# Machine-learning estimates for known or invented materials

orthorhombic RhCuSiS4 (space group Imma)
functional: ML-r2SCAN meta-GGA
static k value: 14